Q: What does ML-r2SCAN with HSE06 band edges give for interstitial P in Li10Ag10Te8Se13S13 in P312 (remark: further charges may be stable)?
A: The trap level E_t − E_v (0/+) is 0.62 eV.

Task: estimate the ML-HSE06 hybrid DFT result for Al on the Zn site (AlZn) in CuZn2InSe4 in I-42m, No. 121 (remark: further charges may be stable).
Answer: trap level E_t − E_v (0/+) 1.43 eV

Q: What does ML-DD-RSH-CAM give for the Sb vacancy (VSb) in Sr6Sb2AsP in P2_1/c, No. 14 (remark: further charges may be stable)?
A: The trap level E_t − E_v (0/+) is 1.73 eV.

Task: estimate the ML-r2SCAN with HSE06 band edges result for Se on Ga's site in Ag2Ga2SeTe3 in C2 (remark: further charges may be stable).
Answer: trap level E_t − E_v (0/+) 0.26 eV